Estimates, from a fitted model

Columns: ML-estimated fundamental gap [electron-volts]; ML-estimated Debye temperature θ_D [K]; ML-estimated Young's modulus [GPa]
Pt₀.₉₂Sn₀.₀₈Se₂: 0.98 210 70
BBr3O9: 4.82 240 33
LaFeI₅O₁₆: 2.61 260 55
Rb₄GeSe₄: 2.39 140 18
BiCo₂O₆V: 1.88 340 100
CdBrCl: 5.03 160 27
MnC₀.₉₅P₀.₀₅O₃: 5.09 520 120
YLa(AsO₄)₂: 5.53 440 140
Sr₉Co₆ScLaO₂₁: 1.54 400 140
GaInBr₄: 3.46 120 15
Sr3WN4: 2.44 290 80
Fe₀.₁₁₉Mn₀.₀₅₁ZrSe₂: 0.62 230 64
BaLa₇Ca₅Nb₂.₈₅Ta₀.₁₅O₂₄: 4.02 410 150
Ca₄GdNi₂N₅: 0.96 410 130
NaCaTe₆P₂: 1.27 160 26
Al₀.₆₉In₀.₃₁P: 2.38 420 110
K1.5Li0.5Nd2Ti3O10: 3.43 510 180
Cs2CuCl3Br: 1.94 130 16
Eu₂ScTa₀.₅Nb₀.₅O₇: 3.13 440 210
RbIn0.92Al0.08S2: 3.13 190 30
Sn3CS5: 1.79 190 29
CaMgS₀.₉Se₀.₁O (P6₃mc): 4.63 470 110
CdAg₂(SiO₃)₂: 3.24 330 80
CuSn₃H₂O₈: 2.74 450 160
Rb₂Hg₂PdCl₇.₉₄H₀.₀₆: 2.54 130 18
Li₁.₆K₀.₄CdP₄O₁₂: 6.27 440 75
Na₂Zn₀.₇Mg₀.₃O₂: 3.54 440 79
AgBr₀.₆Cl₀.₄: 2.65 150 22
RbYbCdS₃: 2.67 200 47
Mn₀.₉₃₃₆Zn₀.₀₀₉₄O: 3.78 510 150
InAgAs₂S₆: 1.95 210 39
S₆SeSr₂Zn: 2.42 290 62